## Te8Au3Se4 [C2/m]
ML-r2SCAN+rVV10 results
400–700 nm absorption cross section per volume of a sphere in water in the small-particle limit: 14 μm²/μm³

## barium zinc niobium oxide (Ba2ZnNbO6) [Fm-3m]
ML-r2SCAN results
400–700 nm absorption cross section per volume of a sphere in water in the small-particle limit: 2.1 μm²/μm³

## TiTaSnC (titanium tantalum tin carbide) [P6<sub>3</sub>mc]
ML-r2SCAN results
400–700 nm absorption cross section per volume of a sphere in water in the small-particle limit: 14 μm²/μm³

## La<sub>8</sub>Sc<sub>7</sub>BiAs<sub>14</sub> (lanthanum scandium bismuth arsenide) [Immm]
ML-r2SCAN results
400–700 nm absorption cross section per volume of a sphere in water in the small-particle limit: 11 μm²/μm³

## Sr2Pt3GaSn4 [P-4m2]
ML-r2SCAN results
400–700 nm absorption cross section per volume of a sphere in water in the small-particle limit: 24 μm²/μm³

## V-Cu-Al compound VCuAl<sub>2</sub> [P4/mmm]
ML-r2SCAN results
400–700 nm absorption cross section per volume of a sphere in water in the small-particle limit: 13 μm²/μm³

## NbZnAl2 [P4/mmm]
ML-r2SCAN results
400–700 nm absorption cross section per volume of a sphere in water in the small-particle limit: 15 μm²/μm³

## Pt-V-Au compound Pt<sub>4</sub>V<sub>5</sub>Au<sub>2</sub> [C2/m]
ML-r2SCAN results
400–700 nm absorption cross section per volume of a sphere in water in the small-particle limit: 11 μm²/μm³

## Sc-Pt-Au-Ga compound Sc<sub>2</sub>PtAuGa<sub>4</sub> [Amm2]
ML-r2SCAN results
400–700 nm absorption cross section per volume of a sphere in water in the small-particle limit: 13 μm²/μm³

## Ti-Cr-Fe compound TiCr<sub>2</sub>Fe<sub>9</sub> [P4/mmm]
ML-r2SCAN results
400–700 nm absorption cross section per volume of a sphere in water in the small-particle limit: 10 μm²/μm³

## TiIrRhAu [Pmmm]
ML-r2SCAN results
400–700 nm absorption cross section per volume of a sphere in water in the small-particle limit: 6.5 μm²/μm³

## Mg-Mn-Au compound MgMn<sub>2</sub>Au<sub>9</sub> [P4/mmm]
ML-r2SCAN results
400–700 nm absorption cross section per volume of a sphere in water in the small-particle limit: 25 μm²/μm³

## Ti<sub>3</sub>GaSi<sub>2</sub>Mo<sub>6</sub>C<sub>6</sub> [R-3m]
ML-r2SCAN results
400–700 nm absorption cross section per volume of a sphere in water in the small-particle limit: 12 μm²/μm³

## LaBaCu<sub>4</sub>Si<sub>4</sub> (lanthanum barium copper silicide) [P4/mmm]
ML-r2SCAN results
400–700 nm absorption cross section per volume of a sphere in water in the small-particle limit: 16 μm²/μm³

## Ni<sub>8</sub>PdS<sub>8</sub> (nickel palladium sulfide) [Fm-3m]
ML-r2SCAN results
400–700 nm absorption cross section per volume of a sphere in water in the small-particle limit: 24 μm²/μm³

## PtOs2Zn3 [P21/m]
ML-r2SCAN results
400–700 nm absorption cross section per volume of a sphere in water in the small-particle limit: 12 μm²/μm³

## Sr-Rh-Ag compound Sr<sub>2</sub>RhAg [Amm2]
ML-r2SCAN results
400–700 nm absorption cross section per volume of a sphere in water in the small-particle limit: 23 μm²/μm³

## Ru-Cu compound Ru<sub>4</sub>Cu<sub>3</sub> [I4/mmm]
ML-r2SCAN results
400–700 nm absorption cross section per volume of a sphere in water in the small-particle limit: 7.6 μm²/μm³

## Zn-Ti-Co-Au compound Zn<sub>2</sub>Ti<sub>5</sub>Co<sub>2</sub>Au [P4/mbm]
ML-r2SCAN results
400–700 nm absorption cross section per volume of a sphere in water in the small-particle limit: 13 μm²/μm³

## Nb3CGa [Cmcm]
ML-r2SCAN results
400–700 nm absorption cross section per volume of a sphere in water in the small-particle limit: 12 μm²/μm³

## Y<sub>2</sub>La<sub>2</sub>Ge<sub>2</sub>O [I4/mmm]
ML-r2SCAN results
400–700 nm absorption cross section per volume of a sphere in water in the small-particle limit: 17 μm²/μm³

## Sr-Mg-Co-Fe compound Sr<sub>2</sub>MgCo<sub>3</sub>Fe<sub>4</sub> [P-4m2]
ML-r2SCAN results
400–700 nm absorption cross section per volume of a sphere in water in the small-particle limit: 19 μm²/μm³

## Ti-Pd-Pt compound Ti<sub>8</sub>PdPt<sub>3</sub> [P4/mmm]
ML-r2SCAN results
400–700 nm absorption cross section per volume of a sphere in water in the small-particle limit: 14 μm²/μm³

## In2Pd5Si3 [Ibam]
ML-r2SCAN results
400–700 nm absorption cross section per volume of a sphere in water in the small-particle limit: 18 μm²/μm³

## Pd-Ag-Mg compound PdAg<sub>4</sub>Mg [C2/m]
ML-r2SCAN results
400–700 nm absorption cross section per volume of a sphere in water in the small-particle limit: 35 μm²/μm³

## Zr3MgIn12 [P4/mmm]
ML-r2SCAN results
400–700 nm absorption cross section per volume of a sphere in water in the small-particle limit: 12 μm²/μm³

## Y-Au-Zn compound YAuZn<sub>5</sub> [P4/mmm]
ML-r2SCAN results
400–700 nm absorption cross section per volume of a sphere in water in the small-particle limit: 17 μm²/μm³

## La6GeSb [P4/mmm]
ML-r2SCAN results
400–700 nm absorption cross section per volume of a sphere in water in the small-particle limit: 20 μm²/μm³

## Pd<sub>3</sub>Sn<sub>2</sub>P<sub>2</sub> (palladium tin phosphide) [R-3m]
ML-r2SCAN results
400–700 nm absorption cross section per volume of a sphere in water in the small-particle limit: 16 μm²/μm³

## Y-Nb-Zn-Ir compound Y<sub>3</sub>Nb<sub>3</sub>Zn<sub>18</sub>Ir<sub>4</sub> [Cmc2<sub>1</sub>]
ML-r2SCAN results
400–700 nm absorption cross section per volume of a sphere in water in the small-particle limit: 15 μm²/μm³

## Mg-Zn compound MgZn<sub>5</sub> [P6/mmm]
ML-r2SCAN results
400–700 nm absorption cross section per volume of a sphere in water in the small-particle limit: 6.9 μm²/μm³

## FeCo<sub>2</sub>GaC (iron cobalt gallium carbide) [P4/mmm]
ML-r2SCAN results
400–700 nm absorption cross section per volume of a sphere in water in the small-particle limit: 15 μm²/μm³